Bi (0001) bonded to LiNbO₃ (11−20) by ML-r2SCAN+rVV10 with HSE06 band edges → barrier height Φ_Bn 0.95 eV
YGaS3 [Ama2] by ML-DFT-HSE06 → ε_inf 4.77